ML estimates for known or invented materials (not simulated directly).

At the ML-r²SCAN+rVV10 level, the C15 YRh2(100)/tetragonal niobium arsenide (001) interface shows a work function of YRh2 minus that of NbAs of 0.11 eV. At the ML-r²SCAN+rVV10 level, the cubic trimolybdenum silicide (110)/monoclinic hafnium tritelluride (001) interface shows a work function of Mo3Si minus that of HfTe3 of -0.92 eV. According to ML-r²SCAN+rVV10, the bcc lithium(110)/hexagonal ruthenium(0001) interface has a work function of Li minus that of Ru of -1.90 eV. According to ML-r²SCAN+rVV10, the hexagonal Zr5Si3(10-10)/rhombohedral Pt3Te4(0001) interface has a work function of Zr5Si3 minus that of Pt3Te4 of -1.24 eV.